Estimated by a model fitted to DFT

Q: What does estimated HSE06 give for a pair made of a nitrogen-for-carbon substitution and copper in an interstitial position in 4H-silicon carbide (remark: shallow levels aren't counted)?
A: The (+2/0) transition level above the valence band is 1.9 eV.

Task: estimate the ML-predicted HSE06 result for a pair made of a molybdenum-for-gallium substitution and hydrogen in an interstitial position in cubic gallium arsenide (remark: shallow levels aren't counted).
Answer: (+2/+1) double donor level above the valence band 0.12 eV